Estimates, from a fitted model

# ML-estimated band gap [electron volts]; ML-estimated room-temperature thermal conductivity [W/(m K)]; ML-estimated incompressibility [GPa]; ML-estimated Debye temperature θ_D [K]
MgGeAs2 1.49, 8.4, 63, 296
MnV4S8 0.54, 2.79, 65, 356
Hg0.2Al2.4Ag0.34Cu0.06Te4 1.41, 1.13, 32.2, 191
Zn0.58Cd0.42Cu2SnS4 1.41, 2.85, 69, 289
Ce3AsS5Br2 2.30, 0.91, 45.5, 239
LaY0.06Lu0.94O3 5.59, 2.28, 153, 405
LiHo(TeO3)2 3.85, 1.29, 51, 287
Cu7SiS5I 2.20, 0.85, 77, 267
H5Si6Cl0.05Br0.95O2 2.44, 2.75, 19.5, 311
Si0.11Ge0.89 0.82, 13.1, 77, 378
Cs2Ni4B4O11 3.57, 3.48, 56, 359
ScTl0.92Cs0.08Se2 1.01, 1.05, 44.9, 206
arsenic monoxide 3.34, 3.71, 15.5, 219
Sn4Ag8HgSe13 0.77, 0.303, 42.1, 154
Ba4Ge3S9Br2 2.86, 0.78, 30.1, 212
Sr0.6Eu0.4Ag2SnSe4 1.33, 0.367, 44.0, 171